ML-r2SCAN with HSE06 band edges predicts that the AlGaN₂(0001)/RhAs interface (remark: this method failed a lab check) has an n-type Schottky barrier of 1.72 eV.

ML-DFT-r2SCAN gives the lithium zinc hydride LiZnH₃ [No. 14] (remark: without LO-TO splitting) a highest phonon wavenumber at q = 0 (without LO–TO splitting) of 1801 cm⁻¹.

ML-DFT-r2SCAN gives the magnesium titanium molybdenum nitride MgTi₂MoN₄ [No. 194] a bulk modulus K of 261 GPa.

ML-r2SCAN with HSE06 band edges gives substitutional niobium on the hafnium site (Nb_{Hf}) in hafnium titanium oxide Hf₃TiO₈ [No. 121] (remark: further charges may be stable) a trap level E_t − E_v (0/+) of 3.88 eV.

ML-r2SCAN+rVV10 predicts that K2HgSnS4 [I-42m] (remark: without LO-TO splitting) has a highest phonon wavenumber at q = 0 (without LO–TO splitting) of 350 cm⁻¹.

ML-DFT-r2SCAN predicts that the Sr-Fe-Pd-Al compound SrFePdAl₂ [No. 119] has a predicted electronic band gap of 0.00 eV.

ML-r2SCAN, quasi-harmonic to first order predicts that the Ag-Y compound Ag₄Y [No. 62] has an average linear CTE at room temperature (r2SCAN) of 18.4 ppm/K.

ML-DFT-HSE06 gives the bismuth vacancy (V_{Bi}) in half-Heusler BiHoNi (remark: further charges may be stable; 4f levels left out) a trap level E_t − E_v (0/+) of 0.16 eV.